Estimated by a model fitted to DFT

- orthorhombic Ba2In2O5 (100) grown on cubic ZnTe (100): ML-estimated r²SCAN+rVV10 ideal work of separation 2.39 J m⁻²
- orthorhombic perovskite GdGaO3 (001) grown on tetragonal Si3Ge (112) [diamond structure (110)]: ML-estimated r²SCAN+rVV10 ideal work of separation 2.09 J m⁻²
- Mg (0001) bonded to rutile-type TiO2 (101): ML-estimated r²SCAN+rVV10 (remark: this method failed a lab check: a work of adhesion's change between two substrates) ideal work of separation 1.3 J m⁻²
- rhombohedral RbLaO2 (0001) grown on cubic GeTe (111): ML-estimated r²SCAN+rVV10 ideal work of separation 0.34 J m⁻²